Estimates for ideal, clean interfaces

## PtIn2(110)/Ga4GeO8(001)
surrogate r2SCAN+rVV10 results
remark: this method failed a lab check: work of separation
work of separation: 1.26 J/m²

## AlNbO4(110)/InAs(110)
surrogate r2SCAN+rVV10 results
work of separation: 0.56 J/m²

## TiSi2(021) (Cmcm)/TaAs(001)
surrogate r2SCAN+rVV10 results
work of separation: 4.13 J/m²

## Co2FeAl(110)/monoclinic Al2O3(100)
surrogate r2SCAN+rVV10 results
remark: this method failed a lab check: work of separation
work of separation: 0.57 J/m²

## P6/mmm YGa2(10-11) on Im-3m Li(110)
surrogate r2SCAN+rVV10 results
work of separation: 1.67 J/m²

## MgPSe3(0001)/La2O2S(0001)
surrogate r2SCAN+rVV10 results
work of separation: 0.29 J/m²

## NaBr(110)/CuScS2(11-20)
surrogate r2SCAN+rVV10 results
work of separation: 0.51 J/m²

## P4/nmm CuMnAs(001) on Im-3m Mo(111)
surrogate r2SCAN+rVV10 results
work of separation: 3.88 J/m²